Surrogate-model predictions

Crystal & Space group & Case & Method & Remark & Result \\
\hline
sapphire (Al2O3) & - & substitutional iron on the aluminum sublattice next to a phosphorus atom occupying an aluminum site & surrogate HSE06 & - & binding energy (attraction positive) for Fe_Al(-2) + P_Al(-4) → Fe_Al–P_Al(-6) -0.68 eV \\
orthorhombic Si2N2O & - & B_Si-Ge_Si complex & estimated HSE06 & - & defect-pair binding energy for B_Si(-1) + Ge_Si(0) → B_Si–Ge_Si(-1) 0.17 eV \\
4H-SiC & - & complex of a La_Si substitution and interstitial N & ML-HSE06 & - & complex binding energy with E_F at mid-gap 0.8 eV \\
zinc-blende GaAs & - & In_Ga substitutional defect and Sn substituting for Ga on neighbouring sites & ML-estimated HSE06 & - & binding energy when E_F lies at mid-gap -0.02 eV \\
anatase TiO2 & - & Cl substituting for O paired with a Cl interstitial & ML-HSE06 & shallow levels aren't counted & +4/+2 thermodynamic level below the CBM 2.59 eV \\
monoclinic ZrO2 & - & Be on the Zr site next to Ti replacing a Zr atom & ML-estimated HSE06 & shallow levels aren't counted & distance of the -2/-3 level below the conduction band 1.04 eV \\
monoclinic HfO2 & - & vacancy on the O site beside B replacing a Hf atom & estimated HSE06 & shallow levels aren't counted & +2/+1 level, VBM-referenced 0.63 eV \\
rhombohedral perovskite LaAlO3 & - & Cd in place of one La atom paired with a H atom at an interstitial site & ML-predicted HSE06 & - & binding energy of the -2 complex 0.16 eV \\
zinc-blende GaP & - & Sc_Ga-Fe_i complex & surrogate HSE06 & - & neutral binding energy 0.23 eV \\
SiO2 & P3221 & interstitial zirconium diffusion, α-quartz, charge 0 & ML-estimated HSE06 & - & migration barrier 0.87 eV \\
Cu2O & Pn-3m & Al substituting for Cu adjacent to substitutional Ge on the Cu site & surrogate HSE06 & shallow levels aren't counted & location of ε(+2/+1) above the valence band edge 0.77 eV \\
bixbyite In2O3 & - & nearest-neighbor pair of a Cr atom at an interstitial site and a S atom occupying an O site & surrogate HSE06 & - & stabilization energy of the pair in S_O(0) + Cr_i(+1) → S_O–Cr_i(+1) 0.19 eV \\
wurtzite GaN & P63mc & As on Ga's site next to interstitial Be & surrogate HSE06 & shallow levels aren't counted & energy of the +2/+1 transition above the valence band top 2.88 eV \\
silicon & - & Sc on Si's site next to Zn on Si's site & ML-predicted HSE06 & - & binding energy for all-neutral constituents 1.68 eV \\
2H-WSe2 & - & Sn on the W sublattice paired with a single Ti atom replacing W at nearest-neighbour distance & surrogate HSE06 & - & binding energy of the neutral pair 0.07 eV \\
HfZrO4 & Pc & nearest-neighbor pair of an O interstitial and B at a Zr site, an ordered alloy & ML-HSE06 & - & equilibrium binding energy at the host's own trapped hole's level 1.06 eV \\
tetragonal SrTiO3 & - & Ag on Sr's site next to La on Sr's site & estimated HSE06 & - & binding energy of the neutral pair 2.68 eV \\
C54 TiSi2 & - & Ba_Ti bound to a nearest-neighbour Ti vacancy & estimated r2SCAN & - & migration energy 3.81 eV \\
h-BN & P63/mmc & nearest-neighbor pair of a Mn interstitial and O substituting for N & ML-HSE06 & shallow levels aren't counted & transition level above valence band (+3/+2) 0.69 eV \\
2H-AlN & - & extra, interstitial Ni atom beside Zn in place of one Al atom & estimated HSE06 & - & binding energy (positive if they attract) (Zn_Al(-1) + Ni_i(0) → Zn_Al–Ni_i(-1)) 0.33 eV \\
β-Ga2O3 & - & one Na atom in place of a host Ga atom and Cl at a site normally held by O side by side & ML-estimated HSE06 & - & stabilization energy of the pair in Cl_O(+1) + Na_Ga(-2) → Cl_O–Na_Ga(-1) 1.29 eV \\
NiSi & Pnma & Si-site Y with an adjacent Si vacancy, orthorhombic & estimated r2SCAN & - & kinetic barrier to long-range diffusion 2.11 eV \\
alpha-Ge & - & extra, interstitial Cr atom beside S on the Ge site & surrogate HSE06 & shallow levels aren't counted & transition level above valence band (+2/+1) 0.13 eV \\